According to ML-r²SCAN, BaPt4Sn6 (space group I-42m) has a predicted E_gap of 0.00 eV. At the ML-r2SCAN+rVV10 level, Na3TeCl7 (space group Cm) shows a predicted E_gap of 3.11 eV. According to ML-r2SCANh, Mg7Be8PbAg16P32 (space group P-4) has a predicted E_gap of 0.51 eV. At the ML-r2SCAN+rVV10 level, Ba2PdS2F2 (space group Cmcm) shows a predicted E_gap of 0.35 eV. At the ML-r²SCAN level, NaY(NH2)4 (space group C2/c) shows a predicted E_gap of 3.29 eV. At the ML-r2SCAN+rVV10 level, Ba6Mn2Sb4TeAu10 (space group Cmcm) shows a predicted E_gap of 0.00 eV. At the ML-r²SCAN level, Mg2SiAs4P3 (space group Cmmm) shows a predicted E_gap of 0.36 eV. At the ML-r2SCANh level, TlBi7Sc8(BO3)16 (space group R-3) shows a predicted E_gap of 3.58 eV. According to ML-r²SCAN, V4Fe4NiPd3Pt4 (space group P1) has a predicted E_gap of 0.00 eV. According to ML-r²SCAN, Mg3Co2Al7 (space group C2/c) has a predicted E_gap of 0.00 eV. According to ML-r2SCAN+rVV10, SmInS3 (space group Pnma) (remark: 4f levels left out) has a predicted E_gap of 1.60 eV. According to ML-r²SCAN, NbRhCu4 (space group F-43m) has a predicted E_gap of 0.00 eV. At the ML-r²SCAN level, Zr5BN4 (space group C2/m) shows a predicted E_gap of 0.00 eV. According to ML-r²SCAN, ZnNi5O8 (space group F-43m) has a predicted E_gap of 0.00 eV. At the ML-r²SCAN level, PbZrGeO5 (space group P-1) shows a predicted E_gap of 3.85 eV. At the ML-r²SCAN level, ordered Cr2Sn0.75Ge0.25Pd8 (space group Amm2) shows a predicted E_gap of 0.00 eV. At the ML-r²SCAN level, Ta2Ni3Re2 (space group I4/mmm) shows a predicted E_gap of 0.00 eV. According to ML-r2SCAN+rVV10, Cs4Tl2BiSb (space group P-6m2) has a predicted E_gap of 0.41 eV. At the ML-GGA-PBEsol level, Cu2RuO3 (space group Cmmm) shows a predicted E_gap of 0.00 eV. According to ML-r²SCAN, La2RhCu3Ge4 (space group P-4m2) has a predicted E_gap of 0.00 eV. According to ML-r²SCAN, CaTh(AsO4)(PO4) (space group P-1) has a predicted E_gap of 5.18 eV. At the ML-r2SCAN+rVV10 level, ordered Rb2Sn0.125Si0.875SeS2 (space group Cm) shows a predicted E_gap of 2.55 eV. At the ML-r²SCAN level, Ba4Si3Ni4Sn2Pd5 (space group Cm) shows a predicted E_gap of 0.00 eV. At the ML-r²SCAN level, Hf2Cd2Cu3AgSe8 (space group P-42m) shows a predicted E_gap of 1.44 eV. At the ML-r²SCAN level, Ag2BiO4 (space group I41/a) shows a predicted E_gap of 0.00 eV. At the ML-r²SCAN level, SrCu4Ga2Rh (space group R-3m) shows a predicted E_gap of 0.00 eV. According to ML-r2SCAN+U+rVV10, Zn2Ni11O13 (space group Immm) has a predicted E_gap of 2.95 eV. According to ML-r2SCAN+rVV10, Co2Te3 (space group P6_3/mcm) has a predicted E_gap of 0.00 eV. According to ML-r²SCAN, Ga4Ge3 (space group P-4) has a predicted E_gap of 0.00 eV. At the ML-optB86b-vdW level, KEu7Tm7Cu7S30 (space group Cmcm) (remark: 4f levels left out) shows a predicted E_gap of 0.00 eV. At the ML-r²SCAN level, Sr3Cu3PN3O16 (space group C2/c) shows a predicted E_gap of 1.13 eV. According to ML-r²SCAN, Sr2Cu3Zn4Ga (space group P-4m2) has a predicted E_gap of 0.00 eV.